Learned estimates of DFT results for possibly hypothetical materials (not calculations):

ML-r²SCAN+rVV10 run on Cs2MnTe2 [P2], at 300 K finished: median phonon mean free path for heat conduction = 11.9 nm
ML-r²SCAN+rVV10, against HSE06's band edges run on Ga2SbAsSe2 [P3m1], F interstitial finished: deepest defect energy level (above the VBM or below the CBM, whichever is closer) = 0.192 eV
ML-r2SCAN run on Fe5S2Ga2 [P4mm] finished: P(EF) = -21 %
ML-r2SCAN run on InFeP [Cmmm] finished: interband contribution to ε2 at 1.5 eV = 25.2